monoclinic Ti₂Hg₉Se₆S₇ (Cc), selenium-on-mercury antisite; ML-HSE06 (remark: further charges may be stable); transition level above valence band (+1/0) 0.45 eV
SrTiN2 (P4/nmm), Nb on Ti's site; ML-HSE06 (remark: further charges may be stable); transition level above valence band (+1/0) 2.02 eV
sperrylite (PtAs₂), selenium-for-arsenic substitution; ML-r²SCAN with HSE06 band edges (remark: further charges may be stable); transition level above valence band (+1/0) 0.58 eV
SiO2 (C2221), N on O's site; ML-HSE06 (remark: further charges may be stable); transition level above valence band (+1/0) 1.17 eV
orthorhombic Sn₄Se₉ (Pca2₁), bromine-for-selenium substitution; ML-r²SCAN+rVV10 with HSE06 band edges (remark: further charges may be stable); transition level above valence band (+1/0) 1.10 eV
ullmannite-type BiIrSe, nitrogen-for-selenium substitution; ML-HSE06 (remark: further charges may be stable); transition level above valence band (+1/0) 0.43 eV
Ba3CaZn2W2O12 (R3m), La on Ba's site; ML-DD-RSH-CAM (remark: further charges may be stable); transition level above valence band (+1/0) 4.71 eV
cubic Ca₃SnO (Pm-3m), strontium-for-calcium substitution; ML-r²SCAN with HSE06 band edges (remark: further charges may be stable); transition level above valence band (+1/0) 0.01 eV
tetragonal Bi₂OS₂ (P4/nmm), sulfur-site vacancy; ML-DD-RSH-CAM (remark: further charges may be stable); transition level above valence band (+1/0) 1.21 eV
monoclinic double perovskite Sr₂InNbO₆, copper-for-niobium substitution; ML-HSE06 (remark: further charges may be stable); transition level above valence band (+1/0) 0.66 eV
trigonal HgTe (P3₂21), hydrogen interstitial; ML-HSE06 (remark: further charges may be stable); transition level above valence band (+1/0) 0.97 eV
tetragonal ZnN₂ (I4₁22), nitrogen-site vacancy; ML-HSE06 (remark: further charges may be stable); transition level above valence band (+1/0) 2.08 eV
Ba2In2O5 (Ima2), Sn on In's site; ML-HSE06 (remark: further charges may be stable); transition level above valence band (+1/0) 2.17 eV
Mg3CdO4 (P-43m), O on Mg's site; ML-DD-RSH-CAM (remark: further charges may be stable); transition level above valence band (+1/0) 2.64 eV
monoclinic Ag₂ZnIn₂S₅ (Cm), indium-on-zinc antisite; ML-HSE06 (remark: further charges may be stable); transition level above valence band (+1/0) 1.22 eV
tetragonal Ba₃InSe₄Br (I4/mcm), silicon-for-indium substitution; ML-r²SCAN+rVV10 with HSE06 band edges (remark: further charges may be stable); transition level above valence band (+1/0) 2.67 eV